the Nb₃Sn/CdSe(0001̄) contact was studied in ML-r2SCAN meta-GGA, where its interfacial energy σ equals 0.31 J/m2.

Within ML-r2SCAN meta-GGA, a Ta₃Lu gate on a-ZrO₂, interfacial oxygen 2 nm⁻² (remark: a learned potential made the glass) is found to have an unrelaxed work of separation of 4.19 J/m2.

The point defect Ba_Sn in CaSnO₃ (calcium stannate) (space group I4/mcm, #140) was studied in ML-HSE06 hybrid DFT (remark: further charges may be stable), where its (1+/0) CTL above the VBM equals 0.91 eV.

Sc₇TiZnInPt₆Rh₄ (space group R3̄m, #166) was studied in ML-r2SCAN meta-GGA, where its ΔH_f equals -1.08 eV per atom.

Within ML-r2SCAN meta-GGA, Bi₃Ge (space group P4̄m2, #115) (remark: without LO-TO splitting) is found to have a highest phonon wavenumber at q = 0 (without LO–TO splitting) of 162 cm⁻¹.

Within ML-r2SCAN meta-GGA, amorphous As48Si21Hf17Zr14 oxide (remark: a learned potential made the glass) is found to have a low-frequency dielectric constant of 9.0.

The (110) surface of MgIr6Ga5 (space group Cmmm) was studied in ML-r2SCAN meta-GGA, where its specific surface energy equals 1.80 J/m2.

Pm-3m LaCd(111) on R-3 ZnPdF6(01-12) was studied in ML-r2SCAN+rVV10 (remark: this method failed a lab check), where its work of separation (WoS) equals 5.85 J/m2.

Within ML-r2SCAN meta-GGA, AgBiTi₂O₆ (space group Pmc2₁, #26) is found to have a total (electronic + ionic) dielectric constant of 65.3.

Within ML-r2SCAN meta-GGA, VRhB (space group P6̄2m, #189) is found to have a ΔH_f of -0.58 eV per atom.

Fe₆₂Nb₅Al₅B₂₈ metallic glass was studied in ML-r2SCAN meta-GGA (remark: a learned potential made the glass), where its ΔE_f equals -0.04 eV per atom.

Sc₃Al₂CrO₉ (space group P3̄m1, #164) was studied in ML-r2SCAN+U, where its electron band mass equals 1.84 m₀.